Q: What does ML-DFT-HSE06 give for monoclinic K$_{2}$NH$_{5}$ (Cm)?
A: The electronic contribution to the dielectric constant is 2.31.